Estimated by a model fitted to DFT

ML-predicted r2SCAN+rVV10 predicts that TiAlN₂(001) (P4/mmm) [rock salt (100)] on top of KSnAs(101̄0) (P6₃mc) (remark: this method failed a lab check: work of separation) has a work of separation of 0.96 J/m².
ML-predicted r2SCAN+rVV10 predicts that Fddd TiSi2(010) on I4/mcm CuAl2(110) has a work of separation of 2.68 J/m².
ML-predicted r2SCAN+rVV10 gives HfGe₂(021) (Cmcm) on top of K₂Te(110) (Fm3̄m) (remark: this method failed a lab check: work of separation) a work of separation of 0.56 J/m².
ML-predicted r2SCAN+rVV10 gives TbHg(111) (Pm3̄m) on top of Mg(0001) (P6₃/mmc) a work of separation of 1.54 J/m².
ML-predicted r2SCAN+rVV10 gives P6/mmm SrPd5(0001) on I4/mmm TiAl3(001) a work of separation of 5.09 J/m².
ML-predicted r2SCAN+rVV10 predicts that Pm-3m LaZn(110) on P-4m2 HgCdTe2(112) [zincblende (110)] (remark: this method failed a lab check: work of separation) has a work of separation of 1.56 J/m².
ML-predicted r2SCAN+rVV10 predicts that W(110) (Im3̄m) on top of Ir₂Si(010) (Pnma) has a work of separation of 6.01 J/m².
ML-predicted r2SCAN+rVV10 predicts that Al(100) (Fm3̄m) on top of Sc₂Te₃(001) (Fddd) (remark: this method failed a lab check: work of separation) has a work of separation of 0.63 J/m².
ML-predicted r2SCAN+rVV10 predicts that Pt₃Sn(111) bonded to SrF₂(111) (remark: this method failed a lab check: a work of adhesion's change between two substrates) has a work of separation of 0.46 J/m².
ML-predicted r2SCAN+rVV10 gives Nb₅B₆(010) (Cmmm) on top of Ta₂C(0001) (P3̄m1) a work of separation of 4.99 J/m².
ML-predicted r2SCAN+rVV10 predicts that Pnma Nb2C(100) on Pnma TiSi(110) has a work of separation of 3.5 J/m².
ML-predicted r2SCAN+rVV10 gives K(110) bonded to B₂O₃(011̄1) (remark: this method failed a lab check: a work of adhesion's change between two substrates) a work of separation of 0.53 J/m².
ML-predicted r2SCAN+rVV10 predicts that Rh(001) bonded to SrHfO₃(001) (remark: this method failed a lab check: a work of adhesion's change between two substrates) has a work of separation of 1.69 J/m².
ML-predicted r2SCAN+rVV10 gives TaB₂(0001) (P6/mmm) on top of RbErO₂(101̄4) (R3̄m) (remark: this method failed a lab check: work of separation) a work of separation of 1.28 J/m².
ML-predicted r2SCAN+rVV10 gives Rb₂Te(111) (Fm3̄m) on top of Ba₃As₂O₈(0001) (R3̄m) a work of separation of 0.7 J/m².
ML-predicted r2SCAN+rVV10 gives ThTe(100) (Pm3̄m) on top of LaZn₅(0001) (P6/mmm) a work of separation of 2.85 J/m².
ML-predicted r2SCAN+rVV10 gives Pca21 ZrO2(110) on R-3c NdAlO3(11-20) a work of separation of 2.42 J/m².
ML-predicted r2SCAN+rVV10 gives TaN(101̄0) (P6̄2m) on top of ZrS(001) (P4/nmm) a work of separation of 1.99 J/m².
ML-predicted r2SCAN+rVV10 gives TiO₂(110) (P4₂/mnm) on top of GdInO₃(101̄0) (P6₃cm) a work of separation of 1.33 J/m².
ML-predicted r2SCAN+rVV10 predicts that PtAl(111) (P2₁3) on top of SrF₂(111) (Fm3̄m) (remark: this method failed a lab check: work of separation) has a work of separation of 0.8 J/m².
ML-predicted r2SCAN+rVV10 gives YNi₂(111) (Fd3̄m) on top of PtCoO₂(112̄0) (R3̄m) a work of separation of 4.19 J/m².
ML-predicted r2SCAN+rVV10 gives LiTa₃O₈(110) (C2/c) on top of SiO₂(001) (P4₁2₁2) a work of separation of 1.93 J/m².
ML-predicted r2SCAN+rVV10 gives TeO₂(110) (P4₁2₁2) on top of TlF₃(101) (Pnma) a work of separation of 1 J/m².
ML-predicted r2SCAN+rVV10 predicts that Ti₃AlN(110) (Pm3̄m) on top of Sr₃BiN(110) (Pm3̄m) (remark: this method failed a lab check: work of separation) has a work of separation of 1.9 J/m².
ML-predicted r2SCAN+rVV10 gives PrHg(110) (Pm3̄m) on top of ThNiSn(110) (F4̄3m) (remark: this method failed a lab check: work of separation) a work of separation of 1.99 J/m².
ML-predicted r2SCAN+rVV10 gives Er(101̄0) (P6₃/mmc) on top of KErS₂(101̄4) (R3̄m) (remark: this method failed a lab check: work of separation) a work of separation of 1.37 J/m².
ML-predicted r2SCAN+rVV10 gives Pm-3m NdCd(111) on P63/mmc Sc2O2S(0001) (remark: this method failed a lab check: work of separation) a work of separation of 1.04 J/m².
ML-predicted r2SCAN+rVV10 gives Pm-3m FeNi3(111) on P63/mmc Co(0001) a work of separation of 5.23 J/m².
ML-predicted r2SCAN+rVV10 gives Pnma Ru4Si3(001) on I-42d ZnGeP2(110) (remark: this method failed a lab check: work of separation) a work of separation of 2.55 J/m².
ML-predicted r2SCAN+rVV10 predicts that TmAu(100) (Pm3̄m) on top of Pt(110) (Fm3̄m) has a work of separation of 5.12 J/m².
ML-predicted r2SCAN+rVV10 predicts that CuPd(110) on YSi(111) (CrB structure) (remark: this method has passed no lab check, and failed one on pairs that react) has a work of separation of 3.03 J/m².
ML-predicted r2SCAN+rVV10 predicts that CoSi₂(110) (Fm3̄m) on top of CoAsS(010) (Pca2₁) (remark: this method failed a lab check: work of separation) has a work of separation of 1.91 J/m².